Estimates for ideal, clean interfaces

Calculations on rhombohedral Ni3C(01-12) on top of cubic LaPd3(111) with ML-r2SCAN+rVV10 yield a work of separation of 3.32 J/m².
With ML-r2SCAN+rVV10, we obtain for tetragonal Dy2O2Te(101) on top of trigonal La2O3(0001) a work of separation of 1.07 J/m².
Calculations on Pnma TlF3(010) on P-3m1 Sm2O2S(01-11) with ML-r2SCAN+rVV10 yield a work of separation of 1.81 J/m².
With ML-r2SCAN+rVV10, we obtain for Cmcm SrSn(010) on Pnma NiGe(001) a work of separation of 1.55 J/m².